# Neural-network predictions for real and hypothetical materials (not calculations)

ML-r²SCAN with hybrid band edges predicts that an a-La₂Sr₂O₅ gate dielectric on gallium nitride (remark: a learned potential made the glass; this method failed a lab check) has a conduction band offset (barrier for electrons) of 1.35 eV. ML-r²SCAN with hybrid band edges gives an a-Si₀.₇Nb₀.₃O₁.₈₄N₀.₂ gate dielectric on silicon (remark: a learned potential made the glass; this method failed a lab check) a conduction band offset (barrier for electrons) of 1.03 eV. ML-r²SCAN with hybrid band edges gives an a-Mg₀.₉Hf₀.₁O₁.₁ gate dielectric on 4H-SiC (remark: a learned potential made the glass; this method failed a lab check) a conduction band offset (barrier for electrons) of -0.03 eV. ML-r²SCAN with hybrid band edges predicts that an a-Si₀.₈Ti₀.₂O₂ gate dielectric on 4H-SiC (remark: a learned potential made the glass; this method failed a lab check) has a conduction band offset (barrier for electrons) of 1.52 eV. ML-r²SCAN with hybrid band edges predicts that an a-Sr₀.₆Ta₀.₄O₁.₆ gate dielectric on indium antimonide (remark: a learned potential made the glass; this method failed a lab check) has a conduction band offset (barrier for electrons) of 3.13 eV. ML-r²SCAN with hybrid band edges predicts that an a-Y₀.₆Si₀.₄O₁.₂₄N₀.₃₁ gate dielectric on indium phosphide (remark: a learned potential made the glass; this method failed a lab check) has a conduction band offset (barrier for electrons) of 2.79 eV. ML-r²SCAN with hybrid band edges predicts that an a-SiO₁.₄₅N₀.₃₆ gate dielectric on indium phosphide (remark: a learned potential made the glass; this method failed a lab check) has a conduction band offset (barrier for electrons) of 4.09 eV. ML-r²SCAN with hybrid band edges gives amorphous Ta0.8Hf0.2O2.4 on Ge (remark: a learned potential made the glass; this method failed a lab check) a conduction band offset (barrier for electrons) of 1.77 eV. ML-r²SCAN with hybrid band edges predicts that an a-Ti₀.₉Ca₀.₁O₁.₉ gate dielectric on InAlAs₂ (remark: a learned potential made the glass; this method failed a lab check) has a conduction band offset (barrier for electrons) of 0.50 eV. ML-r²SCAN with hybrid band edges predicts that an a-Si₀.₇Mg₀.₃O₁.₇ gate dielectric on monolayer molybdenum disulfide (remark: a learned potential made the glass; this method failed a lab check) has a conduction band offset (barrier for electrons) of 2.90 eV. ML-r²SCAN with hybrid band edges predicts that amorphous Y2Hf2O7 on SiGe3 (remark: a learned potential made the glass; this method failed a lab check) has a conduction band offset (barrier for electrons) of 2.39 eV. ML-r²SCAN with hybrid band edges gives an a-SiO₂ gate dielectric on indium antimonide (remark: a learned potential made the glass; this method failed a lab check) a conduction band offset (barrier for electrons) of 4.82 eV. ML-r²SCAN with hybrid band edges predicts that an a-Sm₂O₃ gate dielectric on In₂AsP (remark: a learned potential made the glass; this method failed a lab check; 4f levels left out) has a conduction band offset (barrier for electrons) of 2.49 eV. ML-r²SCAN with hybrid band edges predicts that an a-Hf₀.₉Ti₀.₁O₂ gate dielectric on 4H-SiC (remark: a learned potential made the glass; this method failed a lab check) has a conduction band offset (barrier for electrons) of 0.55 eV. ML-r²SCAN with hybrid band edges predicts that an a-Zr₀.₉Ho₀.₁O₁.₄₉N₀.₃₇ gate dielectric on SiGe (remark: a learned potential made the glass; this method failed a lab check; 4f levels left out) has a conduction band offset (barrier for electrons) of 1.18 eV. ML-r²SCAN with hybrid band edges gives an a-Tb₀.₆B₀.₄O₁.₅ gate dielectric on monolayer tungsten diselenide (remark: a learned potential made the glass; this method failed a lab check; 4f levels left out) a conduction band offset (barrier for electrons) of 2.57 eV.